Estimates for ideal, clean interfaces

estimated r²SCAN+rVV10 gives Cu(111)/NdGa2(10-12) a work per unit area to separate the interface into two free surfaces of 2.4 J/m^2.